Values estimated by a neural network for possibly hypothetical materials:

Crystal  Space group  System  Functional  Result
BaY₂GeTeS₄  C2/c  absolute temperature 300 K  ML-r2SCAN meta-GGA  kL (no isotope scattering) 1.0 W m⁻¹ K⁻¹
Ba₂V₃O₉  Cc  absolute temperature 300 K  ML-r2SCAN+U  kL (no isotope scattering) 1.1 W m⁻¹ K⁻¹
DyTm₄BiO₁₀  P4̄  -  ML-r2SCAN meta-GGA  isotopically pure average lattice thermal conductivity at room temperature (r2SCAN, BTE) 3 W m⁻¹ K⁻¹
CsZn₂AlTe₄  I4̄2m  -  ML-r2SCAN+rVV10  isotopically pure average lattice thermal conductivity at room temperature (r2SCAN, BTE) 1.9 W m⁻¹ K⁻¹
La₂Y₃Zn₅Co₅S₂₀  P1̄  absolute temperature 300 K  ML-r2SCAN meta-GGA  kL (no isotope scattering) 2.1 W m⁻¹ K⁻¹
aluminum arsenate (AlAsO₄)  C222₁  -  ML-r2SCAN meta-GGA  isotopically pure average lattice thermal conductivity at room temperature (r2SCAN, BTE) 4 W m⁻¹ K⁻¹
Mg₂Mn(AsO₄)₂  P2₁/c  absolute temperature 300 K  ML-r2SCAN+U  kL (no isotope scattering) 5 W m⁻¹ K⁻¹
HgTeS₃  P3₁  absolute temperature 300 K  ML-r2SCAN meta-GGA  kL (no isotope scattering) 0.5 W m⁻¹ K⁻¹
Mg₆Ge₂Si  Immm  absolute temperature 300 K  ML-r2SCAN meta-GGA  kL (no isotope scattering) 7 W m⁻¹ K⁻¹
Na₂Sr₃Te₄S₂  Cmc2₁  -  ML-r2SCAN meta-GGA  isotopically pure average lattice thermal conductivity at room temperature (r2SCAN, BTE) 0.9 W m⁻¹ K⁻¹
ZnHg2Te3  Cmc21  at 300 K  ML-r2SCAN+rVV10  kL (no isotope scattering) 0.6 W m⁻¹ K⁻¹
calcite-type thulium borate  -  temperature: 300  ML-r2SCAN meta-GGA  isotopically pure average lattice thermal conductivity at room temperature (r2SCAN, BTE) 9 W m⁻¹ K⁻¹